amorphous Ge31Sb17Se52; ML-r²SCAN+D3 (remark: a learned potential made the glass); estimated bandgap without tail states: 1.4 eV